These calculated values have been blurred a little, so none is exact.

Modelling Pb in place of Ge or Si at the interface of Ge on Si0.25Ge0.75(001) (1.59×10¹⁴ per cm²) (remark: the alloy is an ordered stand-in) with approximate HSE06, one finds that the shift of the band offsets (Ge less Si0.25Ge0.75) is about 0.01 eV.
Here the electron barrier from the first layer into the second for the aluminum antimonide/In<sub>0.1875</sub>Al<sub>0.8125</sub>As<sub>0.25</sub>Sb<sub>0.75</sub> heterojunction, pseudomorphic on InAs(001) is given by approximate HSE06 + SOC as 0.00 eV.
We report the approximate r2SCAN migration barrier (in all three dimensions) for diffusion of interstitial P in cubic BAs (F-43m, zinc-blende, 1- charge state) as about 1.77 eV.
Estimated valence offset (film less substrate) for the ferroelectric orthorhombic hafnium oxide (210)/orthorhombic silicon diselenide (100) heterojunction (approximate r²SCAN+rVV10 with HSE06 band edges): about -1.1 eV.
The approximate r²SCAN (Ansatz, on a learned potential's structure, mesh ang: 32) number for the segregation energy per defect of Rh Σ27(115) with H_i at site 2 and P_Rh at the tight GB site is -0.10 eV.
With exchange and correlation described by approximate r2SCAN, the top of the highest hop in which the guest moves for diffusion of Ta-site Ti via Ta vacancies in hexagonal TaN (P-6m2, WC-type) is 2.7 eV.
Our approximate r²SCAN+rVV10 with HSE06 band edges estimate of the valence offset (film less substrate) for the cubic ruthenium monosilicide (110)/cubic aluminum phosphide (110) heterojunction is about 1.4 eV.
Approximate r²SCAN+rVV10 with HSE06 band edges hole barrier for Pm-3m SmRh(100) on R-3c LaAlO3(01-12) (remark: this method failed a lab check: a barrier's change between two metals on one substrate; 4f levels left out): about 2.31 eV.
Within approximate r2SCAN, the segregation energy (from the interior of Si) for the Si-on-Si<sub>0.75</sub>Ge<sub>0.25</sub>(001) heterojunction with C incorporated on an interfacial Ge or Si lattice site (0.41×10¹⁴ cm⁻²) (remark: the alloy is an ordered stand-in) comes to 0.0 eV.
The table lists the approximate HSE06 + SOC hole barrier from the first layer into the second for Si/Si0.84375Ge0.15625 on Si(001) as -0.33 eV.
